Note: every value here is a machine-learned estimate of the named method's result; none was calculated or measured. Some random noise has been added.

For reference, the ML-estimated r2SCAN dopant segregation energy for Pd at an interstitial site at the Si(001) face beneath a layer of Cu3Se2 (remark: an idealized interface) is -0.6 eV.
Within ML-estimated r2SCAN, the segregation energy (minimum dopant energy over interface sites minus its energy within the semiconductor) for the Al interstitial in the interfacial region of Ni3Si/SiGe(001) (remark: an idealized interface) comes to about -3.26 eV.
System: an interstitial Nb atom located at the Si(001)/Zr2Ag boundary (remark: an idealized interface); functional: ML-estimated r2SCAN; segregation energy (negative when the best interface site is more stable than a site inside the semiconductor): about -2.31 eV.
The entry for interstitial Sc at the junction of TaMoN and SiGe(110) (remark: an idealized interface) records the ML-estimated r2SCAN segregation energy (dopant energy at the best interface site minus that inside the semiconductor) as about -3.3 eV.
For the segregation energy (energy change on moving the dopant from inside the semiconductor to its most stable interface site) of a single As atom replacing Ge placed at the Pt2Ge (Fe2P type)-on-Ge(001) interface (remark: an idealized interface), ML-estimated r2SCAN yields -1.3 eV.
In this work, the segregation energy (minimum dopant energy over interface sites minus its energy within the semiconductor) for an interface between TiB2 (AlB2 type) and Si(111) containing Mg on a host lattice site (remark: an idealized interface) at the ML-estimated r2SCAN level is -2.8 eV.
For the interface segregation energy for substitutional C on the Ge site at the plane of contact between Gd3Si5 and Ge(111) (remark: an idealized interface), the ML-estimated r2SCAN value is -0.45 eV.
In the ML-estimated r2SCAN description of the W_i defect where ZrW2 meets Si(111) (remark: an idealized interface), the segregation energy (final minus initial energy as the dopant leaves the semiconductor interior for the best interface site) is about -2.17 eV.
The predicted interface segregation energy for a single W interstitial at the junction of NbPt2 (relaxed from COD 1523673) and Si(110) (remark: an idealized interface), using ML-estimated r2SCAN, is -1.35 eV.
We report the ML-estimated r2SCAN segregation energy (dopant energy at the best interface site minus that inside the semiconductor) for an interstitial Mo atom at the Ni3Si/Ge(110) interface (remark: an idealized interface) as about -2.5 eV.
For a system consisting of interstitial H at an interface site in the ZrSi/Ge(110) stack (remark: an idealized interface), the ML-estimated r2SCAN segregation energy (energy change on moving the dopant from inside the semiconductor to its most stable interface site) is -1.3 eV.
When one Pd atom in an interstitial position at the interface that Si(001) forms with amorphous HfO2 (remark: an idealized interface; a learned potential made the glass) is treated with ML-estimated r2SCAN, the dopant segregation energy (best interface site relative to the semiconductor interior, negative if the interface is preferred) is 0.43 eV.
